Formula, Symmetry, Theory, Remark, Result
"SiO₂/HfO₂ (amorphous, dipole layer: Ta oxide, cation dose: 10.9×10¹⁴/cm²)", -, ML-r2SCAN, a learned potential made the glass; this method failed a lab check; the HfO2 is largely crystalline, threshold shift -0.22 V
triclinic C₁₅H₁₂N₂O, P1̄, ML-G0W0 with spin-orbit coupling, -, estimated band gap 4.3 eV
BiGaO3/NaTaO3 on CaTiO3(001), -, an ML model of a dielectric-dependent hybrid + spin-orbit coupling, this method failed a lab check, electron barrier from the first layer into the second -0.1 eV
BaNiF₆ (112̄0) [R3̄m] grown on CuAlS₂ (101) [I4̄2d], -, ML-r2SCAN+rVV10 with HSE06 band edges, -, valence offset (film less substrate) -2.8 eV